Rough figures, taken from calculations and perturbed at random.

The approximate r²SCAN+rVV10 with HSE06 band edges value of the conduction band offset of the film with respect to the substrate for the tetragonal InGaP2 (100) [zincblende (110)]/hexagonal AgCoO2 (10-10) interface is about -0.42 eV.
Q: What is the approximate r²SCAN+rVV10 with HSE06 band edges valence band offset of the bottom layer with respect to the top layer for a MoSSe/ZrS2 heterobilayer (remark: this method failed a lab check: barrier for holes)? A: about -1.7 eV.
The approximate r2SCAN result for the grain-boundary segregation free energy ΔG_seg of Rh in the Ni matrix (T = 850 K) is about -0.26 eV.
Approximate HSE06 | C on O's site next to Ga on Hf's site in HfZrO4 (Pc, an ordered alloy) (remark: the host may rearrange around C_O–Ga_Hf(+5); C_O–Ga_Hf(+5) may not be converged) | metastable (+5/+4) thermodynamic transition level above the valence band edge | 3.20 eV
For a cubic InP (111)B/rhombohedral Sb2Te3 (0001) junction, approximate r²SCAN+rVV10 gives the W_sep as 0.3 J/m2.
With exchange and correlation described by approximate r²SCAN (VASP, relaxed, cells: 2, spin orbit: False), the E_seg (bulk → site) for Sb substituting for Si in atomic layer 2 of the interface between amorphous Co0.50Si0.50 and Si (site 4, coordinated by 1 Co and 4 Si, sample 2) is about -0.7 eV.
In the approximate HSE06 description of Mg on Hf's site next to Y on Zr's site in HfZrO4 (Pc, an ordered alloy) (remark: the host may rearrange around Mg_Hf–Y_Zr(+1); the host may rearrange around Mg_Hf(+1); a lower state of Mg_Hf(+1) may be missing; the host may rearrange around Y_Zr(+1)), the Eb for Fermi level at the host's own trapped hole's level (energy cost of separating the pair) is 0.92 eV.
Entry for ZrS2 on ZrSeS (remark: this method failed a lab check: barrier for holes): approximate r²SCAN+rVV10 with HSE06 band edges valence band offset of the bottom layer with respect to the top layer = about 0.69 eV.
[approximate r2SCAN] The grain-boundary segregation free energy ΔG_seg for S in the Pd matrix (T = 700 K) is about -1.2 eV.
The per-defect segregation energy that approximate LDA (Quantum ESPRESSO, on a learned potential's structure, mesh ang: 32) assigns to a Σ11(113) Rh grain boundary with H segregated to interstitial site 1 is about -0.38 eV.
For reference, the approximate HSE06 Eb for neutral defects (energy cost of separating the pair) for the Cl-Si pair (Cl_O–Si_Zr) in monoclinic zirconia (P21/c, No. 14) is 1.48 eV.
Checked the approximate r²SCAN (VASP, on a learned potential's structure, mesh ang: 32) per-defect segregation energy for the molybdenum Σ5(310) boundary with an interstitial carbon impurity at site #1 and got -2.64 eV.
For Ga- or In-site Sn at the In0.5Ga0.5P-on-GaAs(001) interface (impurity sheet density 0.78×10¹⁴ cm⁻²), the segregation energy E_seg from the In0.5Ga0.5P interior at the approximate r2SCAN level of theory is about -0.10 eV.
Question: For As_Si at the a-Co0.50Si0.50/Si contact (plane 3, site 3, 4 Si neighbours, sample 2), what is the change in electron barrier height (ΔΦB,n) in approximate HSE06 + SOC? Answer: -0.72 eV.
